The ML-estimated mean atomic volume of Yb2ZnS4 is 23.2 Å³/atom.

We study Rb$_2$MgF$_6$, whose ML-estimated mean atomic volume is 16.15 Å^3.

-- ML-estimated volume per atom of Ce2CBr is 24 Å³

In what follows, the ML-estimated volume per atom of FeIrO$_3$ is taken as 10.5 Å³.